Estimates from a network trained on simulations for possibly hypothetical materials (not calculations):

formula & method & remark & n-SBH [eV] \\
\hline
Pm-3m TbHg(110) on I4/mmm Bi2O2Se(103) & ML-r²SCAN+rVV10 with HSE06 band edges & this method failed a lab check; 4f levels left out & -0.58 \\
Ag (100)/Li$_{3}$NbO$_{4}$ (110) contact & ML-r²SCAN+rVV10 with HSE06 band edges & this method failed a lab check & 1.57 \\
Hf$_{3}$Al$_{3}$C$_{5}$ (0001)/Y$_{2}$SiO$_{5}$ (11$\bar{1}$) contact & ML-r²SCAN+rVV10 with HSE06 band edges & this method failed a lab check & 1.50 \\
Nb (100)/NiSi$_{3}$P$_{4}$ (102) contact & ML-r²SCAN+rVV10 with HSE06 band edges & this method failed a lab check & 0.51 \\
P4/nmm CuMnAs(100) on Pnma SrHfO3(010) & ML-r²SCAN+rVV10 with HSE06 band edges & this method failed a lab check & 2.08 \\
TaB (111)/InP (110) contact, lattice match 3 & ML-r²SCAN+rVV10 with HSE06 band edges & this method failed a lab check & 0.24 \\
Fm-3m TaC(100) on Fm-3m CaO(100), fit 2 & ML-r²SCAN+rVV10 with HSE06 band edges & this method failed a lab check & 2.17 \\
Fm-3m Pb(110) on R-3m YOF(0001) & ML-r²SCAN+rVV10 with HSE06 band edges & this method failed a lab check & 2.68 \\
Pd (100)/Zn$_{2}$V$_{2}$O$_{7}$ (110) contact & ML-r²SCAN+rVV10 with HSE06 band edges & this method failed a lab check & 0.53 \\
LaCuO$_{3}$ (01$\bar{1}$2)/c-BN (110) contact & ML-r²SCAN+rVV10 with HSE06 band edges & this method failed a lab check & 4.13 \\
CoSi$_{2}$ (110)/AlInP$_{2}$ (001) [zincblende (100)] contact & ML-r²SCAN+rVV10 with HSE06 band edges & this method failed a lab check & 1.18 \\
Ta$_{2}$GaC (0001)/AlGaAs$_{2}$ (112) [zincblende (110)] contact & ML-r²SCAN+rVV10 with HSE06 band edges & this method failed a lab check & 0.56 \\
HfTe$_{2}$ (0001)/AlN (0001)A contact, lattice match 2 & ML-r²SCAN+rVV10 with HSE06 band edges & this method failed a lab check & 2.21 \\
δ-NbN (100)/SrHCl (001) contact & ML-r²SCAN+rVV10 with HSE06 band edges & this method failed a lab check & 0.89 \\
Ir$_{3}$Si (001)/GeAsSe (001) contact & ML-r²SCAN+rVV10 with HSE06 band edges & this method failed a lab check & 1.17 \\
AuSn (0001)/K$_{2}$Se$_{3}$ (110) contact, lattice match 2 & ML-r²SCAN+rVV10 with HSE06 band edges & this method failed a lab check & 0.59 \\
NbP (001)/BiInO$_{3}$ (110) contact, lattice match 2 & ML-r²SCAN+rVV10 with HSE06 band edges & this method failed a lab check & 1.80 \\
P4/mmm PdHg(110) on Pnma YCrO3(100) & ML-r²SCAN+rVV10 with HSE06 band edges & this method failed a lab check & 2.27 \\
Ru (0001)/CaHCl (001) contact & ML-r²SCAN+rVV10 with HSE06 band edges & this method failed a lab check & 1.84 \\
Fm-3m Pd(111) on Pa-3 RuS2(100) & ML-r²SCAN+rVV10 with HSE06 band edges & this method failed a lab check & 0.33 \\
P42/mnm MoO2(100) on Pnma Ca2GeO4(101) & ML-r²SCAN+rVV10 with HSE06 band edges & this method failed a lab check & 3.41 \\
P-3m1 HfTe2(0001) on P41212 MgAs4(103) & ML-r²SCAN+rVV10 with HSE06 band edges & this method failed a lab check & 0.98 \\
In (001)/BaF$_{2}$ (111) contact & ML-r²SCAN+rVV10 with HSE06 band edges & this method failed a lab check & 3.08 \\
Ta$_{5}$Ge$_{3}$ (110)/In$_{2}$Si$_{2}$O$_{7}$ (110) contact & ML-r²SCAN+rVV10 with HSE06 band edges & this method failed a lab check & 0.48 \\
HfB$_{12}$ (110)/LaSb$_{5}$O$_{12}$ (10$\bar{1}$1) contact & ML-r²SCAN+rVV10 with HSE06 band edges & this method failed a lab check & 1.15 \\
PtCoO$_{2}$ (11$\bar{2}$0)/ScAl$_{3}$N$_{4}$ (010) [wurtzite (11-20)] contact & ML-r²SCAN+rVV10 with HSE06 band edges & this method failed a lab check & 3.01 \\
TiAl (101)/Bi$_{2}$Te$_{2}$Se (0001) contact & ML-r²SCAN+rVV10 with HSE06 band edges & this method failed a lab check & -0.77 \\
NbB (010)/Mg$_{2}$Sn (111) contact & ML-r²SCAN+rVV10 with HSE06 band edges & this method failed a lab check & -0.07 \\
CoGe$_{2}$ (110)/SnO$_{2}$ (100) contact, lattice match 2 & ML-r²SCAN+rVV10 with HSE06 band edges & this method failed a lab check & -0.28 \\
YGa$_{2}$ (0001)/Ho$_{2}$O$_{3}$ (110) contact & ML-r²SCAN+rVV10 with HSE06 band edges & this method failed a lab check; 4f levels left out & 1.00 \\
AuSn$_{4}$ (110)/Sr$_{2}$TiO$_{4}$ (001) contact & ML-r²SCAN+rVV10 with HSE06 band edges & this method failed a lab check & 0.51 \\
TaAs (001)/orthorhombic BiVO$_{4}$ (010) contact & ML-r²SCAN+rVV10 with HSE06 band edges & this method failed a lab check & 0.46 \\